Machine-learning estimates, not calculations

- film of C15 PrMg2 (111) on hexagonal Zn (0001): ML-r2SCAN+rVV10 work of interfacial separation 1.98 J m⁻²